Surrogate-model predictions

[ML-predicted r2SCAN] tetragonal ZrO2, He_i diffusion, charge state 0: migration barrier = 1.2 eV
[estimated r2SCAN] InP [F-43m], N migration by the interstitial mechanism, zinc-blende, charge -1: migration barrier = 1.52 eV
[ML-HSE06] 4H-SiC, Ti_i diffusion, charge state +1: migration barrier = 3.08 eV
[ML-estimated r2SCAN] corundum Al2O3, Se_i diffusion, charge state +2: migration barrier = 2.5 eV
[estimated r2SCAN] orthorhombic YF3, S_i diffusion, charge state -2: migration barrier = 1.19 eV
[ML-predicted r2SCAN] monoclinic HfO2, Fe_i diffusion, charge state +4: migration barrier = 3.02 eV
[ML-HSE06] TiO2 [P42/mnm], Fe migration by the interstitial mechanism, rutile, charge +2: migration barrier = 1.38 eV
[ML-HSE06] zinc-blende BAs, Mo_i diffusion, charge state +1: migration barrier = 2.63 eV
[ML-r2SCAN] zinc-blende GaAs, Cr_i diffusion, charge state +2: migration barrier = 0.71 eV
[ML-predicted HSE06] zinc-blende BN, Br_i diffusion, charge state -1: migration barrier = 2.48 eV
[ML-predicted r2SCAN] rhombohedral TaLiO3, Sr_i diffusion, charge state +2: migration barrier = 1.82 eV
[estimated r2SCAN] zinc-blende GaSb, gallium-vacancy-assisted migration of gallium-site cadmium, charge state +2: migration barrier = 1.59 eV